Estimates for ideal, clean interfaces

We ran ML-predicted r2SCAN+rVV10 on Cu3Sn (100) (Pmmn) deposited on SrPd2 (111) (Fd-3m) and found that its work of separation (WoS) is 2.06 J/m^2.
We ran ML-predicted r2SCAN+rVV10 on Pm-3m KMgF3(100) on P-62m SrP(10-10) and found that its work of separation (WoS) is 0.82 J/m^2.
When Im-3m Mo(100) on Fm-3m LaTe(100) is calculated with ML-predicted r2SCAN+rVV10, the work of separation (WoS) is 2.53 J/m^2.
When Ag (110) (Fm-3m) deposited on SrHg (111) (Pm-3m) is calculated with ML-predicted r2SCAN+rVV10, the work of separation (WoS) is 1.6 J/m^2.
We ran ML-predicted r2SCAN+rVV10 on CaTi2O4 (001) (Cmcm) deposited on V2C (010) (Pbcn) and found that its work of separation (WoS) is 3.53 J/m^2.
We ran ML-predicted r2SCAN+rVV10 on SnF3 (100) (Fm-3m) deposited on InP (110) (F-43m) and found that its work of separation (WoS) is 0.53 J/m^2.
We ran ML-predicted r2SCAN+rVV10 on GaN (11-20) (P63mc) deposited on CaSnO3 (100) (Pnma) and found that its work of separation (WoS) is 1.77 J/m^2.
We ran ML-predicted r2SCAN+rVV10 on YI3 (0001) (R-3) deposited on ZnS (10-10) (P63mc) and found that its work of separation (WoS) is 0.21 J/m^2.
When Cmcm NiB(111) on F-43m YPtSb(100) is calculated with ML-predicted r2SCAN+rVV10 (remark: this method failed a lab check: work of separation), the work of separation (WoS) is 2 J/m^2.
When Pnma IrSi(010) on Immm Li2PdO2(001) is calculated with ML-predicted r2SCAN+rVV10 (remark: this method failed a lab check: work of separation), the work of separation (WoS) is 0.97 J/m^2.
When Cu3Ge (001) (Pmmn) deposited on ZrW2 (100) (Fd-3m) is calculated with ML-predicted r2SCAN+rVV10, the work of separation (WoS) is 3.76 J/m^2.
We ran ML-predicted r2SCAN+rVV10 on AlSb (110) (F-43m) deposited on Cu2GeS3 (010) (Cc) and found that its work of separation (WoS) is 0.89 J/m^2.
We ran ML-predicted r2SCAN+rVV10 on NiSb (0001) (P63/mmc) deposited on NdSF (001) (P4/nmm) (remark: this method failed a lab check: work of separation) and found that its work of separation (WoS) is 1.64 J/m^2.
When ZnS (110) (F-43m) deposited on GeSb2Te4 (0001) (R-3m) is calculated with ML-predicted r2SCAN+rVV10, the work of separation (WoS) is 0.27 J/m^2.
We ran ML-predicted r2SCAN+rVV10 on the Li (110)/LaOCl (001) interface (remark: this method failed a lab check: a work of adhesion's change between two substrates) and found that its interfacial cleavage energy is 0.46 J/m^2.
We ran ML-predicted r2SCAN+rVV10 on Zr (0001) (P63/mmc) deposited on ScNi2 (111) (Fd-3m) and found that its work of separation (WoS) is 4.38 J/m^2.